compound	method	remark	n-type SBH [eV]
IrSn$_{2}$/GaN(10-10) interface	ML-r²SCAN with HSE06 band edges	this method failed a lab check	1.29
YGa/diamond(100) interface	ML-r²SCAN with HSE06 band edges	this method failed a lab check	4.24
Hf5Si3 on Si(111)	ML-r²SCAN with HSE06 band edges	this method failed a lab check	0.43
V$_{3}$Ir/GaSb(100) interface	ML-r²SCAN with HSE06 band edges	this method failed a lab check	0.49
CaSn3 on Si(001), with segregated Ga	ML-r²SCAN with HSE06 band edges	this method failed a lab check	0.35
Pt$_{3}$Sn/AlP(001) interface	ML-r²SCAN with HSE06 band edges	this method failed a lab check	0.80
Hf$_{3}$Si$_{2}$/GaN(000-1) interface	ML-r²SCAN with HSE06 band edges	this method failed a lab check	0.76
HfOs/AlGaAs$_{2}$(001) interface	ML-r²SCAN with HSE06 band edges	this method failed a lab check	0.83
V$_{2}$B$_{3}$/c-BN(001) interface	ML-r²SCAN with HSE06 band edges	this method failed a lab check	3.01
PdGa$_{5}$/Si(111) interface	ML-r²SCAN with HSE06 band edges	this method failed a lab check	0.72
Ti$_{3}$Rh$_{5}$/GaSb(100) interface	ML-r²SCAN with HSE06 band edges	this method failed a lab check	0.44
ErGa$_{2}$/AlN(000-1) interface	ML-r²SCAN with HSE06 band edges	this method failed a lab check; 4f levels left out	2.43
ScRh/GaN(0001) interface	ML-r²SCAN with HSE06 band edges	this method failed a lab check	0.71
AuPb$_{2}$/Si(110) interface, with segregated Sc	ML-r²SCAN with HSE06 band edges	this method failed a lab check	0.50
ScGa$_{2}$/GaSb(100) interface	ML-r²SCAN with HSE06 band edges	this method failed a lab check	0.26
Ti/3C-SiC(110) interface	ML-r²SCAN with HSE06 band edges	this method failed a lab check	0.31
AuCu/O-terminated diamond(111) interface	ML-r²SCAN with HSE06 band edges	this method failed a lab check	3.82
MgAu/ZnS(110) interface	ML-r²SCAN with HSE06 band edges	this method failed a lab check	1.38
HfGe on diamond(110)	ML-r²SCAN with HSE06 band edges	this method failed a lab check	4.28
Zr$_{3}$Ir/6H-SiC(0001) interface	ML-r²SCAN with HSE06 band edges	this method failed a lab check	0.69
LaGe on 4H-SiC(000-1)	ML-r²SCAN with HSE06 band edges	this method failed a lab check	2.21
NiB/F-terminated diamond(100) interface	ML-r²SCAN with HSE06 band edges	this method failed a lab check	1.66
Ta$_{2}$Ni/c-BN(110) interface	ML-r²SCAN with HSE06 band edges	this method failed a lab check	3.07
Lu5Si3 on Si(110), with segregated H	ML-r²SCAN with HSE06 band edges	this method failed a lab check	0.29
PdSn/AlGaN$_{2}$(0001) interface	ML-r²SCAN with HSE06 band edges	this method failed a lab check	1.73
YCu2 on InGaAs2(001)	ML-r²SCAN with HSE06 band edges	this method failed a lab check	-0.36
Ti$_{2}$AlC/H-terminated diamond(111) interface	ML-r²SCAN with HSE06 band edges	this method failed a lab check	4.86
Ti$_{3}$SiC$_{2}$/Ge(111) interface	ML-r²SCAN with HSE06 band edges	this method failed a lab check	0.52
TaIr3 on AlGaSb2(001)	ML-r²SCAN with HSE06 band edges	this method failed a lab check	0.58
CuZn/CdTe(001) interface	ML-r²SCAN with HSE06 band edges	this method failed a lab check	0.34
Y$_{3}$Si$_{5}$/AlGaN$_{2}$(0001) interface	ML-r²SCAN with HSE06 band edges	this method failed a lab check	1.28
ScPd$_{2}$Ga/AlGaN$_{2}$(0001) interface	ML-r²SCAN with HSE06 band edges	this method failed a lab check	1.84